an ML model of a learned potential gives non-crystalline Ge0.32As0.4Te0.17Se0.11 a density of 4.9 g/cm³.
an ML model of a learned potential gives non-crystalline Si0.15Sb0.15Se0.7 a density of 4.1 g/cm³.